These calculated values have been blurred a little, so none is exact

monoclinic HfO2, Mg on Hf's site next to S on O's site by approximate HSE06 → transition level above valence band (0/-2) 2.59 eV
α-Al2O3, complex of Hf on the Al site and an extra, interstitial O atom by approximate HSE06 → transition level above valence band (+1/-1) 3.27 eV
A-La2O3, Al_La-Al_La pair by approximate HSE06 → ε(+1/0) referenced to the valence band edge 0.92 eV
wurtzite AlN, B_Al-C_N pair by approximate HSE06 (remark: B_Al–C_N(+5) has rearranged away from the named sites; B_Al–C_N(+5) may not be converged; B_Al–C_N(+3) has rearranged away from the named sites) → energy of the +5/+3 transition above the valence band top 0.51 eV
4H-SiC, Mg_Si-Mg_Si pair by approximate HSE06 (remark: Mg_Si–Mg_Si can rearrange into a lower defect) → -2/-3 thermodynamic level (from VBM) 1.49 eV